The (1 0 3) facet of tetragonal MnGeAsO (#129) was studied in ML-r²SCAN+rVV10, where its surface energy equals 0.57 J/m².

Within an ML model of a learned potential, amorphous Si35Se65 is found to have a density of 3.00 g/cm³.

Within ML-r2SCAN, monoclinic Ti3V2N4 (#12) (remark: without LO-TO splitting) is found to have a top optical phonon of 646 cm⁻¹.

Within ML-r²SCAN+rVV10, the (001) surface of Ag2SrCl4 (Pbam) is found to have an ionization potential of 6.67 eV.

Within ML-r²SCAN+rVV10, amorphous 32.1B2O3-50.7SiO2-17.2P2O5 (mol%) (remark: a learned potential made the glass) is found to have a density of 2.17 g/cm³.

monoclinic Ba3Cu3Ni4Sb4Ir2 (#10) was studied in ML-r2SCAN, where its predicted band gap equals 0.00 eV.

Within ML-r2SCAN, monoclinic Sr2CeSnO6 (#14) is found to have a shear modulus of 65 GPa.

monoclinic MgGeBr4 (#12) was studied in ML-r²SCAN+rVV10, where its mean electron mass equals 0.49 electron masses.

Within ML-r2SCAN, amorphous SiO2/HfO2 with an oxide layer of 75% Cs and 25% Be (remark: a learned potential made the glass; this method failed a lab check; the HfO2 is largely crystalline) is found to have a threshold shift of -1.914 V.

monoclinic O16H24Cl6N2Pt (#8) was studied in ML-r²SCAN+rVV10, where its predicted band gap equals 2.38 eV.

Within ML-r²SCAN+rVV10, P63/m Nb3Te4(10-10) on P-4m2 AlInAs2(001) [zincblende (100)] (remark: this method failed a lab check) is found to have a work of separation of 0.94 J/m².

Within ML-r²SCAN+rVV10 with HSE06 band edges, the cubic NdSb(100)/TiO2(101) [P42/mnm] interface (remark: this method failed a lab check; 4f levels left out) is found to have an electron barrier of 0.41 eV.